Approximate values: calculated results with some random noise added.

Question: For the vacancy–Sn complex (V_Zn–Sn_Ga) in monoclinic IGZO (InGaZnO4) (P2/m, chemically ordered alloy) (remark: the host may rearrange around v_Zn(0)), what is the association energy (isolated defects minus complex) for neutral defects in approximate DFT-HSE06? Answer: 1.99 eV.
In the case of a film of Cd3Lu on a-HfO2 (remark: a learned potential made the glass), the unrelaxed work of separation from approximate DFT-r2SCAN is about 2.29 J/m^2.
The approximate dielectric-dependent hybrid+SOC number for the conduction band step from β-AlGaO3 to β-Al1.5In0.5O3 of a β-AlGaO3/β-(Al0.75In0.25)2O3 heterostructure, (001) orientation, at the in-plane lattice constant of β-Al1.5In0.5O3 is -0.05 eV.
The approximate DFT-HSE06 number for the association energy (isolated defects minus complex) for neutral defects of the vacancy–Cl complex (V_W–Cl_S) in 2H-tungsten disulfide (P63/mmc) is about 2.11 eV.
Question: For orthorhombic Ca2Si(001)/rhombohedral CdCN2(01-12), what is the valence band step from CdCN2 to Ca2Si in approximate r2SCAN+rVV10 with HSE06 band edges? Answer: about 2.17 eV.
In approximate DFT-HSE06, the association energy (isolated defects minus complex) for EF = Ev + Eg/2 associated with the H–Si complex (H_i–Si_Zr) in monoclinic zirconia is 0.78 eV.
Q: What is the approximate DFT-r2SCAN lowest obtained energy ΔE_min at 3.23 Å defect spacing and charge -1, measured from the closest-pair configuration for the Zn–As complex (Zn_Ga–As_N) in hexagonal gallium nitride (remark: As_N–Zn_Ga can rearrange into a lower defect)? A: -0.20 eV.
Turning to P in place of Ge or Si at the interface of Ge on Si0.25Ge0.75(001) (1.59×10¹⁴ per cm²) (remark: the alloy is an ordered stand-in), the approximate DFT-r2SCAN partition energy ΔE (in Ge − in Si0.25Ge0.75) amounts to about 0.02 eV.
Next is the N–N complex (N_O–N_O) in cubic yttrium oxide, where approximate DFT-HSE06 puts the association energy (isolated defects minus complex) for EF = Ev + Eg/2 at 1.59 eV.
Our approximate r2SCAN+rVV10 with HSE06 band edges estimate of the valence band step from InGaN2 to BaTiO3 for orthorhombic perovskite BaTiO3(100)/orthorhombic InGaN2(100) [wurtzite (11-20)] is about -1.19 eV.
Going by approximate DFT-r2SCAN, the ΔE_seg (Al0.25Ga0.75As bulk → interface) for Al0.25Ga0.75As on (001) GaAs with C substitution for As at the interface (0.78×10¹⁴ atoms/cm²) should be about 0.0 eV.
If you need the ΔE_seg (GaP bulk → interface) for Cu in an interfacial interstitial site of the GaP/Si(001) heterostructure (1.69×10¹⁴ atoms/cm²), approximate DFT-r2SCAN gives -0.77 eV.
For a film of IrZn on a-HfSiO4 (remark: a learned potential made the glass), the unrelaxed work of separation expected from approximate DFT-r2SCAN is 0.9 J/m^2.
The table lists the approximate HSE06+SOC conduction band step from Al0.75Ga0.25Sb to In0.9375Ga0.0625As0.9375Sb0.0625 for an AlGaSb (Al content 75%)/In0.9375Ga0.0625As0.9375Sb0.0625 heterostructure, (001) orientation, at the in-plane lattice constant of GaSb as -1.44 eV.
